A fitted model's guesses (not first-principles results)

According to ML-r²SCAN+D3, glassy GaGeSiS (atomic ratio Ga:Ge:Si:S = 9:16:18:57) (remark: a learned potential made the glass) has a per-atom formation energy of -0.45 eV per atom.
At the ML-r²SCAN level, glassy Si–Ti–O (24 at.% Si, 9.3 at.% Ti and 66.7 at.% O) (remark: a learned potential made the glass) shows a static k value of 5.88.
According to ML-HSE06 + spin-orbit coupling, InAs0.5P0.5/Al0.625Ga0.375As0.25Sb0.75 on GaAs(001) (remark: this method failed a lab check) has a conduction band offset Ec(Al0.625Ga0.375As0.25Sb0.75) − Ec(InAs0.5P0.5) of 0.52 eV.
According to ML-r²SCAN, Ta28Bi12Si2C21 (space group P-3) has an estimated band gap of 0.00 eV.
According to ML-r²SCAN+rVV10, glassy Al–P–Si–O (20.5 at.% Al, 8.5 at.% P, 6.4 at.% Si and 64.7 at.% O) (remark: a learned potential made the glass) has a Young modulus of 90 GPa.
At the ML-r²SCAN+rVV10 with HSE06 band edges level, antifluorite beryllium carbide (111) on cubic lutetium oxide (100) shows a valence band offset Ev(Be2C) − Ev(Lu2O3) of 3.53 eV.
According to ML-r²SCAN, MgWTeO6 (space group P42nm) has a r2SCAN electronic dielectric constant of 5.21.
According to ML-r²SCAN with HSE06's shift, amorphous Ga45Te44S11 (remark: a learned potential made the glass; this method failed a lab check) has an estimated E_Tauc of 1.14 eV.
At the ML-r²SCAN level, Si8Ni6Ir2Pd4Pt (space group Pmc21) shows an estimated band gap of 0.00 eV.
At the ML-r²SCAN level, HfFeB4 (hafnium iron boride) (space group Immm) shows an ωp of 2.77 eV.
According to ML-r²SCAN, IrLa on amorphous Al2O3 with 4.5 O/nm² between them (remark: a learned potential made the glass; this method failed a lab check) has an effective workfunction Φ_eff of 3.44 eV.
At the ML-r²SCAN level, K2V2O5 (potassium vanadium oxide) (space group Pbam) shows a rigidity modulus of 28.8 GPa.
According to ML-r²SCAN, a neutral missing Zn atom in Sr5Zn9Ir5 intermetallic (space group C2/m) (at the Zn-rich extreme) has a formation energy of 1.10 eV.
At the ML-r²SCAN+rVV10 level, glassy B–P–O (19.9 at.% B, 14.4 at.% P and 65.8 at.% O) (remark: a learned potential made the glass) shows an energy of formation ΔEf of -2.40 eV per atom.
According to ML-r²SCAN, a Sc4P3S(201) slab (space group Cmmm) has a work function of 3.64 eV.
At the ML-r²SCAN level, S-doped Pt at 500 K shows a ΔG_seg at grain boundaries of -1.25 eV.